Machine-learning estimates, not calculations

compound; system; method; result
monoclinic HfO2; interstitial Cu atom paired with W at the Hf position (Cu_i–W_Hf); surrogate HSE06; binding energy for W_Hf[0] + Cu_i[-1] -> (W_Hf-Cu_i)[-1] (positive means attraction) 0.8 eV
3C-SiC; Ca at the Si position paired with B at the Si position (Ca_Si–B_Si); estimated HSE06; binding energy for neutral defects (positive means attraction) 1.39 eV
α-quartz SiO2; interstitial Cu atom paired with an O vacancy defect (Cu_i–Vac_O); ML-HSE06; binding energy for Vac_O[0] + Cu_i[0] -> (Vac_O-Cu_i)[0] (positive means attraction) 1.78 eV